Surrogate-model predictions

- ZrSi2 (001) [Cmcm] with a TiTc (110) [Pm-3m] overlayer: ML-predicted r2SCAN+rVV10 ideal work of separation 4 J m-2
- Pnma NiSi(111) on Cmcm SrSn(010): ML-predicted r2SCAN+rVV10 ideal work of separation 1.68 J m-2
- Ti2O (01-11) [P-3m1] with an YSi2 (11-20) [P6/mmm] overlayer: ML-predicted r2SCAN+rVV10 ideal work of separation 2.08 J m-2
- BaMoO4 (112) [I41/a] with a Ti5Si3 (10-10) [P63/mcm] overlayer: ML-predicted r2SCAN+rVV10 (remark: this method failed a lab check: work of separation) ideal work of separation 2.02 J m-2
- PmPo (100) [Fm-3m] with a Cu (100) [Fm-3m] overlayer: ML-predicted r2SCAN+rVV10 ideal work of separation 1.86 J m-2
- Fd-3m LaNi2(110) on Pm-3n W(100): ML-predicted r2SCAN+rVV10 ideal work of separation 3.91 J m-2
- Pm-3m HoTl(111) on P-3m1 Pr2O2Se(0001): ML-predicted r2SCAN+rVV10 (remark: this method failed a lab check: work of separation) ideal work of separation 1.32 J m-2
- N-terminated Ta2N (0001)–Ag (001) interface: ML-predicted r2SCAN+rVV10 (remark: this method has passed no lab check, and failed one on pairs that react) ideal work of separation 1.38 J m-2